Machine-learning estimates, not calculations

Chromium in an interstitial position paired with sodium on the hafnium site in m-hafnium dioxide was studied in ML-predicted HSE06 hybrid DFT, where its binding energy (E_F at the CBM, > 0 is attractive) equals -0.36 eV.
Within ML-predicted HSE06 hybrid DFT, a vacant oxygen site paired with bromine on the oxygen site in α-aluminium oxide (R-3c, rhombohedral) is found to have a binding energy (neutral defects, > 0 is attractive) of 1.82 eV.
Manganese in an interstitial position paired with a vacant silicon site in zincblende SiGe (F-43m, cubic) (ordered alloy) was studied in ML-HSE06 hybrid DFT, where its binding energy (E_F at the CBM, > 0 is attractive) equals 2.26 eV.
Within estimated HSE06 hybrid DFT, Sb migration by the vacancy mechanism in Ge (Fd-3m) (diamond-cubic, on Ge's site, paired with a vacancy of Ge, charge 0) is found to have a migration barrier of 0.9 eV.
Fluorine in an interstitial position paired with carbon on the tungsten site in 2H-tungsten(IV) selenide (P63/mmc, hexagonal) was studied in ML-predicted HSE06 hybrid DFT, where its binding energy ((C_W-F_i)′ from C_W^× + F_i′, > 0 is attractive) equals 0.34 eV.
Ge on Zr's site next to Si on Hf's site in HfZrO4 (Pc) (an ordered alloy) was studied in ML-estimated HSE06 hybrid DFT (remark: shallow levels aren't counted), where its trap level E_t − E_v (+1/0) equals 1 eV.
Diffusion of interstitial ruthenium in gallium(III) antimonide (GaSb) (F-43m, cubic) (zinc-blende, net charge 0) was studied in ML-predicted HSE06 hybrid DFT, where its migration barrier equals 0.74 eV.
Niobium on the germanium site paired with nitrogen on the oxygen site in hexagonal germanium oxide was studied in estimated HSE06 hybrid DFT, where its binding energy (neutral defects, > 0 is attractive) equals 2.53 eV.
Vacancy-assisted diffusion of substitutional vanadium on silicon sites in carborundum (SiC) (P63mc, hexagonal) (4H, net charge 0) was studied in ML-estimated HSE06 hybrid DFT, where its migration barrier equals 5.47 eV.
Nickel in an interstitial position paired with nitrogen on the oxygen site in monoclinic zirconium oxide (P21/c, monoclinic) was studied in ML-predicted HSE06 hybrid DFT (remark: shallow levels aren't counted), where its trap level E_t − E_v (+5/+4) equals 1.15 eV.
Within ML-estimated HSE06 hybrid DFT, a vacancy of O next to interstitial vanadium (V, which isn't a vacancy) in anatase TiO2 (I41/amd) is found to have a binding energy (neutral defects, > 0 is attractive) of 0.34 eV.
Within surrogate r2SCAN meta-GGA, Zr migration by the interstitial mechanism in GaN (P63mc) (wurtzite, charge +4) is found to have a migration barrier of 1.68 eV.
Within ML-estimated HSE06 hybrid DFT, sodium in an interstitial position paired with germanium on the indium site in indium gallium zinc oxide (InGaZnO4) (P2/m, monoclinic) (ordered alloy) is found to have a binding energy ((Ge_In-Na_i)^•• from Ge_In^• + Na_i^•, > 0 is attractive) of -0.23 eV.
Diffusion of interstitial sulfur in aluminium arsenide (AlAs) (F-43m, cubic) (zinc-blende, net charge 0) was studied in ML-HSE06 hybrid DFT, where its migration barrier equals 1.13 eV.
Cu on B's site next to La on B's site in BN (F-43m) was studied in estimated HSE06 hybrid DFT (remark: shallow levels aren't counted), where its trap level E_t − E_v (+2/+1) equals 0.08 eV.
Within ML-HSE06 hybrid DFT, silicon on the lanthanum site paired with boron on the aluminum site in rhombohedral lanthanum aluminum oxide is found to have a binding energy ((B_Al-Si_La)′′′ from B_Al^× + Si_La′ + 2 e⁻, > 0 is attractive) of 0.58 eV.
Within ML-predicted HSE06 hybrid DFT, interstitial F next to interstitial Li in diamond cubic Si (Fd-3m) is found to have a binding energy ((F_i-Li_i)^× from F_i′ + Li_i^•, > 0 is attractive) of 0.89 eV.
In on Zn's site next to P on Te's site in ZnTe (F-43m) was studied in ML-estimated HSE06 hybrid DFT, where its binding energy ((In_Zn-P_Te)^× from In_Zn^• + P_Te′, > 0 is attractive) equals 0.59 eV.
Vacancy-assisted diffusion of substitutional nitrogen on phosphorus sites in gallium(III) phosphide (GaP) (F-43m, cubic) (zinc-blende, triply positive) was studied in ML-HSE06 hybrid DFT, where its migration barrier equals 2.3 eV.
Within ML-predicted HSE06 hybrid DFT, zirconium on the hafnium site paired with carbon on the oxygen site in hafnium orthosilicate (HfSiO4) (I41/amd, tetragonal) is found to have a binding energy ((C_O-Zr_Hf)^• from C_O^• + Zr_Hf^×, > 0 is attractive) of 0.24 eV.
Within surrogate HSE06 hybrid DFT, Si on Te's site next to Zr on Cd's site in zinc-blende CdTe (F-43m) is found to have a binding energy ((Si_Te-Zr_Cd)^•• from Si_Te^× + Zr_Cd^••, > 0 is attractive) of 0.44 eV.
Zinc on the molybdenum site paired with tantalum on the molybdenum site in molybdenite (molybdenum(IV) sulfide) (P63/mmc, hexagonal) was studied in surrogate HSE06 hybrid DFT (remark: shallow levels aren't counted), where its trap level E_t − E_v (0/−1) equals 0.14 eV.
Tellurium on the nitrogen site paired with hafnium on the aluminum site in w-aluminium nitride was studied in ML-HSE06 hybrid DFT, where its binding energy ((Hf_Al-Te_N)^••• from Hf_Al^• + Te_N^••, > 0 is attractive) equals -0.78 eV.
Lithium in an interstitial position paired with substitutional oxygen in diamond (carbon) was studied in ML-predicted HSE06 hybrid DFT, where its binding energy (E_F at midgap, > 0 is attractive) equals 2.61 eV.
Tantalum on the zinc site paired with silicon on the oxygen site in wurtzite zinc(II) oxide (P63mc, hexagonal) was studied in ML-estimated HSE06 hybrid DFT, where its binding energy ((Si_O-Ta_Zn)^•• from Si_O^× + Ta_Zn^••, > 0 is attractive) equals 0.6 eV.
Sodium on the silicon site paired with boron on the silicon site in low quartz (silicon dioxide) was studied in ML-HSE06 hybrid DFT, where its binding energy ((B_Si-Na_Si)^× from B_Si^× + Na_Si^×, > 0 is attractive) equals 2.49 eV.
Diffusion of interstitial beryllium in zinc(II) selenide (ZnSe) (F-43m, cubic) (zinc-blende, doubly positive) was studied in ML-r2SCAN meta-GGA, where its migration barrier equals 0.6 eV.
Sulfur on the oxygen site paired with chlorine on the oxygen site in cubic yttrium(III) oxide (Ia-3, cubic) was studied in estimated HSE06 hybrid DFT (remark: shallow levels aren't counted), where its trap level E_t − E_v (0/−1) equals 5.25 eV.
La on Mg's site next to a vacancy of Mg in MgO (Fm-3m) was studied in ML-HSE06 hybrid DFT, where its binding energy ((La_Mg-Va_Mg)^• from La_Mg^• + Va_Mg^×, > 0 is attractive) equals 0.72 eV.
Cl on O's site next to P on Si's site in Si2N2O (Cmc21) was studied in surrogate HSE06 hybrid DFT (remark: shallow levels aren't counted), where its trap level E_t − E_v (−2/−4) equals 6.43 eV.
Within ML-predicted r2SCAN meta-GGA, diffusion of interstitial tellurium in stannic oxide (SnO2) (P42/mnm, tetragonal) (rutile, net charge 0) is found to have a migration barrier of 0.63 eV.
O on As's site next to interstitial O in cubic BAs (F-43m) was studied in surrogate HSE06 hybrid DFT (remark: shallow levels aren't counted), where its trap level E_t − E_v (+1/0) equals 0.77 eV.